Provenance: each value below was estimated by a machine-learned model emulating the named method, and none was calculated or measured. Some random noise has been added.

The entry for Al on Sr's site next to Cu on Sr's site in tetragonal SrTiO3 (I4/mcm) records the surrogate HSE E_b for neutral pair from neutral constituents (positive means attraction) as 2.9 eV.
We consider ruthenium on the Mo sublattice immediately neighbouring the silicon-on-S substitution in monolayer MoS2, for which the surrogate HSE neutral binding energy (referenced to the two isolated neutral defects, positive if pairing is favoured) is 1.1 eV.
What does surrogate HSE give for the binding energy E$_b$ for neutral defects (positive if bound) of Ga on Al's site next to interstitial Ag in theta-Al2O3 (C2/m)? 1.0 eV.
Q: What is the surrogate HSE binding energy (positive if they attract) (between neutral defects) for Co on Ga's site next to Sb on Ga's site in CuAu-I ordered InGaAs2 (P-4m2, an ordered alloy)? A: 0.9 eV.
